Machine-learning estimates for real and hypothetical materials (not calculations)

ML-r²SCAN+rVV10 run on TaNa3Te2S2 (Fmm2, #42) finished: cohesive energy = 3.9 eV atom⁻¹
ML-r2SCAN run on Mn3Zr3Si2P (P-62m, #189) finished: cohesive energy = 5.2 eV atom⁻¹
ML-r2SCAN run on Sn3Ga4Mn9 (P4/mmm, #123) finished: cohesive energy = 3.2 eV atom⁻¹
ML-r²SCAN+rVV10 run on AmS (Fm-3m, #225) finished: cohesive energy = 5.0 eV atom⁻¹
ML-r2SCAN run on Y2Pt3CuSn4 (P-4m2) finished: cohesive energy = 4.9 eV atom⁻¹
ML-r2SCAN run on InHf3SiB4 (P3m1, #156) finished: cohesive energy = 6.5 eV atom⁻¹
ML-r2SCAN run on AlAuHf (Imm2, #44) finished: cohesive energy = 5.1 eV atom⁻¹
ML-r2SCAN run on VTi2Si2 (P4/mbm) finished: cohesive energy = 5.4 eV atom⁻¹